Estimated by a model fitted to DFT

Calculations on Be at an interstitial site paired with the O self-interstitial in monoclinic hafnium dioxide [P21/c] with surrogate DFT-HSE06 (remark: shallow levels aren't counted) yield a (3+/2+) charge transition level above the VBM of 0.33 eV.
Calculations on a Sn-for-Al substitution paired with a W-for-Al substitution in corundum (aluminium oxide) with ML-predicted DFT-HSE06 (remark: shallow levels aren't counted) yield a (-/2-) charge transition level above the VBM of 6.89 eV.
With estimated DFT-HSE06, we obtain for an As-for-Al substitution paired with a N monovacancy in wurtzite aluminum nitride (remark: shallow levels aren't counted) a (-/2-) charge transition level above the VBM of 4.75 eV.
Calculations on Ca on Si's site next to O on Si's site in α-quartz SiO2 [P3221] with surrogate DFT-HSE06 (remark: shallow levels aren't counted) yield a (2+/+) charge transition level above the VBM of 0.68 eV.